compound; method; remark; result
amorphous Ga20As16S64; ML-r2SCAN+D3; a learned potential made the glass; estimated gap without tail states 1.89 eV
amorphous Si93Sr7 oxynitride with 39% N; ML-r2SCAN meta-GGA; a learned potential made the glass; estimated gap with tail states 3.43 eV
a-Ge14Si15Se71; ML-HSE06 hybrid DFT; a learned potential made the glass; estimated gap without tail states 2.53 eV
amorphous Si66La23Sr11 oxide; ML-HSE06 hybrid DFT; a learned potential made the glass; estimated gap with tail states 5.72 eV